Neural-network predictions (not calculations)

With ML-r2SCAN+rVV10, we obtain for monolayer PtS2 on IrTe2 a unrelaxed work of separation of 0.33 J/m². Calculations on the Co(10-10)–monolayer α-In2Se3 (tetrahedral In down) interface with ML-r2SCAN+rVV10 yield a unrelaxed work of separation of 3.02 J/m². With ML-r2SCAN+rVV10, we obtain for the Ir(111)–monolayer HfSe2 interface a unrelaxed work of separation of 1.15 J/m². Calculations on monolayer BiOBr on 1T-TaSe2 with ML-r2SCAN+rVV10 yield a unrelaxed work of separation of 0.23 J/m². Calculations on the Sn(100)–monolayer SnSe interface with ML-r2SCAN+rVV10 yield a unrelaxed work of separation of 0.55 J/m². Calculations on the TaN(110)–monolayer ZrS2 interface with ML-r2SCAN+rVV10 yield a unrelaxed work of separation of 2.23 J/m². With ML-r2SCAN+rVV10, we obtain for the Fe(110)–monolayer ZrNCl interface a unrelaxed work of separation of 0.44 J/m². Calculations on the Al(111)–monolayer SnSe interface with ML-r2SCAN+rVV10 yield a unrelaxed work of separation of 0.61 J/m².